Neural-network predictions for materials that may not exist:

RbNp(SO4)2 in P21/c by ML-r²SCAN -> m$_{h}$* 48 m0
Mg$_{2}$SeS in P-6m2, $\mathrm{Al_{Mg}}$ center by an ML model of the study of a defect (r2SCAN, against HSE06's band edges, with one trapped carrier's self-interaction removed) (remark: further charges may be stable) -> ΔE$_{f}$ of the defect at midgap under optimal growth conditions for its formation -0.07 eV
α-FeSi$_{2}$/3C-SiC (001) Schottky junction by ML-r²SCAN -> areal energy density of the interface 2.02 J m⁻²
Ba0.5Ca0.5TiO3/K0.5Na0.5Nb0.5Sb0.5O3 on LSAT(001) by an ML model of a dielectric-dependent hybrid + spin-orbit coupling (remark: this method failed a lab check) -> valence band offset ΔE$_{v}$ (positive if lower in K$_{0.5}$Na$_{0.5}$Nb$_{0.5}$Sb$_{0.5}$O$_{3}$) 0.83 eV
β-Y$_{0.75}$Ga$_{1.25}$O$_{3}$/β-Al$_{0.25}$In$_{0.25}$Ga$_{1.5}$O$_{3}$ heterojunction, (−201) orientation, at the in-plane lattice constant of β-Al$_{0.25}$Ga$_{1.75}$O$_{3}$ by an ML model of a dielectric-dependent hybrid + spin-orbit coupling (remark: this method failed a lab check) -> conduction band offset ΔE$_{c}$ (positive if lower in β-Y$_{0.75}$Ga$_{1.25}$O$_{3}$) -0.66 eV
NbK$_{3}$Se$_{4}$ in Pnma, $\mathrm{H_{i}}$ center, optimal growth conditions for forming the defect by ML-r2SCAN+rVV10 with HSE06 band edges (remark: further charges may be stable) -> defect formation energy with E$_{F}$ halfway between the VBM and CBM 1.68 eV
PtNb$_{2}$S$_{6}$ in C2/m by ML-r2SCAN+rVV10 -> bulk modulus B 46.7 GPa
2L-Nb$_{3}$SiSe$_{6}$ by ML-r2SCAN+rVV10 (remark: this method failed a lab check) -> separation energy per unit area 0.360 J m⁻²